# Output of a DFT surrogate for real and hypothetical materials

Calculations on amorphous silicon hafnium phosphorus oxide (Hf/(Si+Hf+P) = 0.32, P/(Si+Hf+P) = 0.14) with ML-r2SCAN+rVV10 (remark: a learned potential made the glass) yield a Young's modulus of elasticity of 72 GPa.
With ML-r2SCAN+rVV10, we obtain for amorphous Ti73Ge15Ta12 oxide (remark: a learned potential made the glass) a Young's modulus of elasticity of 106 GPa.
Calculations on amorphous Ge31Pb19Te50 with ML-r2SCAN+rVV10 (remark: a learned potential made the glass) yield a Young's modulus of elasticity of 26 GPa.
Calculations on amorphous aluminum indium oxide (Al0.73In0.27O1.5) with ML-r2SCAN+rVV10 (remark: a learned potential made the glass) yield a Young's modulus of elasticity of 141 GPa.
Calculations on amorphous ScTiON (25.3 at.% Sc, 15.5 at.% Ti, 39.7 at.% O and 19.5 at.% N) with ML-r2SCAN+rVV10 (remark: a learned potential made the glass) yield a Young's modulus of elasticity of 149 GPa.
Calculations on amorphous silicon zinc boron oxide (Zn/(Si+Zn+B) = 0.36, B/(Si+Zn+B) = 0.26) with ML-r2SCAN+rVV10 (remark: a learned potential made the glass) yield a Young's modulus of elasticity of 59 GPa.
With ML-r2SCAN+rVV10, we obtain for amorphous Nb69Si26Ta5 oxide (remark: a learned potential made the glass) a Young's modulus of elasticity of 62 GPa.
With ML-r2SCAN+rVV10, we obtain for amorphous Hf50Cu50 oxide (remark: a learned potential made the glass) a Young's modulus of elasticity of 116 GPa.
Calculations on amorphous Ni96Ta4 oxide with ML-r2SCAN+rVV10 (remark: a learned potential made the glass) yield a Young's modulus of elasticity of 105 GPa.
Calculations on amorphous tantalum silicon zirconium oxide (Si/(Ta+Si+Zr) = 0.3, Zr/(Ta+Si+Zr) = 0.13) with ML-r2SCAN+rVV10 (remark: a learned potential made the glass) yield a Young's modulus of elasticity of 82 GPa.
With ML-r2SCAN+rVV10, we obtain for amorphous scandium aluminum oxide (Sc0.71Al0.29O1.5) (remark: a learned potential made the glass) a Young's modulus of elasticity of 140 GPa.
With ML-r2SCAN+rVV10, we obtain for amorphous Ag–Si (15 at.% Ag and 85 at.% Si) (remark: a learned potential made the glass) a Young's modulus of elasticity of 93 GPa.
Calculations on amorphous gallium tin oxide (Sn/(Ga+Sn) = 0.12) with ML-r2SCAN+rVV10 (remark: a learned potential made the glass) yield a Young's modulus of elasticity of 124 GPa.
With ML-r2SCAN+rVV10, we obtain for amorphous yttrium silicon oxide (Si/(Y+Si) = 0.47) (remark: a learned potential made the glass) a Young's modulus of elasticity of 96 GPa.
Calculations on amorphous Y61Sr19La14Nb6 oxide with ML-r2SCAN+rVV10 (remark: a learned potential made the glass) yield a Young's modulus of elasticity of 90 GPa.
With ML-r2SCAN+rVV10, we obtain for amorphous Ge–As–S (19 at.% Ge, 37 at.% As and 44 at.% S) (remark: a learned potential made the glass) a Young's modulus of elasticity of 21 GPa.
With ML-r2SCAN+rVV10, we obtain for amorphous Hf49Zr42Y9 oxide (remark: a learned potential made the glass) a Young's modulus of elasticity of 142 GPa.
With ML-r2SCAN+rVV10, we obtain for amorphous tellurium tin aluminum zirconium oxide (Sn/(Te+Sn+Al+Zr) = 0.28, Al/(Te+Sn+Al+Zr) = 0.23, Zr/(Te+Sn+Al+Zr) = 0.08) (remark: a learned potential made the glass) a Young's modulus of elasticity of 81 GPa.
Calculations on amorphous niobium lead tellurium aluminum oxide (Pb/(Nb+Pb+Te+Al) = 0.31, Te/(Nb+Pb+Te+Al) = 0.13, Al/(Nb+Pb+Te+Al) = 0.07) with ML-r2SCAN+rVV10 (remark: a learned potential made the glass) yield a Young's modulus of elasticity of 48 GPa.
With ML-DFT-r2SCAN, we obtain for amorphous Fe–Mo–Zr–B (60 at.% Fe, 8 at.% Mo, 6 at.% Zr and 26 at.% B) (remark: a learned potential made the glass; the modulus is about 15% above a fully relaxed glass's) a Young's modulus of elasticity of 179 GPa.
With ML-r2SCAN+rVV10, we obtain for amorphous Ti92Ga8 oxide (remark: a learned potential made the glass) a Young's modulus of elasticity of 123 GPa.
With ML-r2SCAN+rVV10, we obtain for amorphous ZnNbON (33.7 at.% Zn, 11.8 at.% Nb, 37.1 at.% O and 17.4 at.% N) (remark: a learned potential made the glass) a Young's modulus of elasticity of 98 GPa.
Calculations on amorphous Fe–P–C–H (38 at.% Fe, 16 at.% P, 18 at.% C and 28 at.% H) with ML-DFT-r2SCAN (remark: a learned potential made the glass; the modulus is about 15% above a fully relaxed glass's) yield a Young's modulus of elasticity of 116 GPa.
With ML-r2SCAN+rVV10, we obtain for amorphous Si64Ti23P13 oxide (remark: a learned potential made the glass) a Young's modulus of elasticity of 62 GPa.
Calculations on amorphous Si0.587B0.075N0.338:H (20 at.% H, density 2.479 g/cm³) with ML-r2SCAN+rVV10 (remark: a learned potential made the glass) yield a Young's modulus of elasticity of 140 GPa.
With ML-r2SCAN+rVV10, we obtain for amorphous Sn72Ga12W9Ge7 oxide (remark: a learned potential made the glass) a Young's modulus of elasticity of 114 GPa.
Calculations on amorphous Ge–As–Sb–S (12 at.% Ge, 28 at.% As, 6 at.% Sb and 54 at.% S) with ML-r2SCAN+rVV10 (remark: a learned potential made the glass) yield a Young's modulus of elasticity of 17 GPa.
With ML-r2SCAN+rVV10, we obtain for amorphous Sb51Ti49 oxide (remark: a learned potential made the glass) a Young's modulus of elasticity of 94 GPa.
With ML-r2SCAN+rVV10, we obtain for amorphous silicon hafnium yttrium oxide (Hf/(Si+Hf+Y) = 0.34, Y/(Si+Hf+Y) = 0.28) (remark: a learned potential made the glass) a Young's modulus of elasticity of 104 GPa.
Calculations on amorphous hafnium yttrium lanthanum aluminum oxide (Y/(Hf+Y+La+Al) = 0.21, La/(Hf+Y+La+Al) = 0.2, Al/(Hf+Y+La+Al) = 0.17) with ML-r2SCAN+rVV10 (remark: a learned potential made the glass) yield a Young's modulus of elasticity of 120 GPa.
Calculations on amorphous tin indium germanium oxide (In/(Sn+In+Ge) = 0.26, Ge/(Sn+In+Ge) = 0.25) with ML-r2SCAN+rVV10 (remark: a learned potential made the glass) yield a Young's modulus of elasticity of 109 GPa.
Calculations on amorphous BON (47.1 at.% B, 17.5 at.% O and 35.4 at.% N) with ML-r2SCAN+rVV10 (remark: a learned potential made the glass) yield a Young's modulus of elasticity of 120 GPa.